Compound & Symmetry & System & Theory & Remark & Result \\
\hline
Fe5Bi4SrO15(1-30) surface & P1, #1 & from the bulk band edges & ML-DFT (r2SCAN) & - & ionization energy 5.31 eV \\
(H3O)2MgHf2(SO4)6·2H2O & P1, #1 & magnesium–hafnium anti-site defect pair, charge: 0 & ML-r2SCAN+rVV10 & - & defect formation energy E_form of a closely spaced antisite pair 0.77 eV \\
Ti2N(111) covered by Re(0001) & - & - & ML-r2SCAN+rVV10 & this method failed a lab check & interface separation energy 3.87 J/m2 \\
Li10V2Cu5Sb3S20 & P-1 & - & ML-r2SCAN+rVV10 & - & formation energy -0.89 eV/atom \\
SnMgCs2S4(001) surface & C2, #5 & - & ML-r2SCAN+rVV10 & - & surface formation energy 0.26 J/m2 \\
RuInO3(100) surface & C2/c, #15 & from the bulk band edges & ML-DFT (r2SCAN) & - & ionization energy 4.53 eV \\
InP/Al0.75Ga0.25As0.875P0.125 heterojunction, coherently strained to (001)-oriented GaAs & - & - & ML-HSE06 with spin–orbit coupling & this method failed a lab check & valence-band edge of InP above that of Al0.75Ga0.25As0.875P0.125 0.16 eV \\
KTeF5 & Pbcm & - & ML-r2SCAN+rVV10 & - & formation energy -2.61 eV/atom \\
PtSrSb(20-21) surface & P-6m2, #187 & - & ML-DFT (r2SCAN) & - & surface formation energy 0.83 J/m2 \\
lanthanum orthoarsenate & P2_1/c, #14 & - & ML-hybrid DFT (HSE06) & - & ε(0) 13.7 \\
IrBrCl6(100) surface & C2/c, #15 & from the bulk band edges & ML-r2SCAN+rVV10 & - & ionization energy 6.95 eV \\
GaZnBe2ScCsSe6(103) surface & I-4, #82 & - & ML-DFT (r2SCAN) & - & surface formation energy 0.24 J/m2 \\
ordered Mg0.25Zn0.75Sb2Te4(10-10) surface & P-3m1, #164 & from the bulk band edges & ML-r2SCAN+rVV10 & - & ionization energy 4.77 eV \\
amorphous Fe57Te27Zr16 oxide & - & - & ML-DFT (r2SCAN) & a learned potential made the glass & static dielectric constant 17.4 \\
K3Ca3AlP4 & P63mc & - & ML-DFT (r2SCAN) & - & electronic dielectric permittivity εel (r2SCAN meta-GGA) 5.65 \\
SnPdS3 & Pnma, #62 & - & ML-r2SCAN+rVV10 & without LO-TO splitting & top zone-centre optical mode 363 1/cm \\